Estimated by a model fitted to DFT

* monoclinic hafnium(IV) oxide [P2₁/c], interstitial copper paired with a titanium substitutional on hafnium: estimated HSE06 binding energy for Ti_Hf⁻¹ + Cuᵢ⁺¹ -> (Ti_Hf–Cuᵢ)⁰ (positive = bound) 0.8 eV
* sapphire (aluminum(III) oxide), interstitial cobalt paired with a tantalum substitutional on aluminum: estimated HSE06 (remark: shallow levels aren't counted) (-2/-3) thermodynamic transition level above the valence band edge 7.74 eV
* α-quartz SiO2 [P3221], Li on Si's site next to interstitial Be: estimated HSE06 (remark: shallow levels aren't counted) (+2/+1) thermodynamic transition level above the valence band edge 0.22 eV
* 3C-carborundum, interstitial fluorine paired with a magnesium substitutional on silicon: ML-estimated HSE06 binding energy for neutral pair from neutral constituents (positive = bound) 3 eV
* Si [Fd-3m], As migration by the vacancy mechanism, diamond-cubic, on Si's site, paired with a vacancy of Si, charge -2: ML-predicted HSE06 migration barrier 1.24 eV
* rutile titanium(IV) oxide [P4₂/mnm], interstitial iron paired with a sodium substitutional on titanium: ML-HSE06 (remark: shallow levels aren't counted) (+2/0) thermodynamic transition level above the valence band edge 0.66 eV
* wurtzite AlN [P63mc], Nb on Al's site next to a vacancy of Al: ML-predicted HSE06 binding energy for E_F at the CBM (positive = bound) 0.42 eV
* bulk 2H-tungsten(IV) sulfide, migration of the phosphorus interstitial, triply positive: surrogate r²SCAN migration barrier 1.29 eV
* ordered Hf₀.₅Zr₀.₅O₂ [Pc], interstitial cobalt paired with a lutetium substitutional on zirconium, ordered alloy phase: ML-HSE06 (remark: shallow levels aren't counted) (+3/+2) thermodynamic transition level above the valence band edge 1 eV
* bixbyite scandium sesquioxide, hafnium–vacancy pair moving on the scandium sublattice, doubly negative: surrogate r²SCAN migration barrier 3.01 eV
* bixbyite diindium trioxide, migration of the germanium interstitial, net charge 0: ML-r²SCAN migration barrier 1.08 eV
* wurtzite gallium mononitride [P6₃mc], interstitial cobalt paired with a lithium substitutional on gallium: ML-HSE06 (remark: shallow levels aren't counted) (+1/0) thermodynamic transition level above the valence band edge 1.25 eV